Surrogate-model predictions

Task: estimate the ML-estimated r2SCAN+rVV10 result for Co2MnGe(110) on top of InGaN2(100) [wurtzite (11-20)] (remark: this method failed a lab check: work of separation).
Answer: work of separation 2.41 J/m^2

Task: estimate the ML-estimated r2SCAN+rVV10 result for Pm-3m CsPbF3(100) on I4/mmm Na2HgO2(001).
Answer: work of separation 0.47 J/m^2

Task: estimate the ML-estimated r2SCAN+rVV10 result for Im-3m Ta(110) on Pa-3 PdSb2(110).
Answer: work of separation 3.37 J/m^2

Task: estimate the ML-estimated r2SCAN+rVV10 result for BaAg2(112) on top of TbZn(110).
Answer: work of separation 1.65 J/m^2